Surrogate-model predictions

rhenium(0001)/titanium monoboride (210) (FeB type) interface | ML-estimated r2SCAN+rVV10 (remark: this method has passed no lab check, and failed one on pairs that react) | work of separation: 5.64 J m⁻²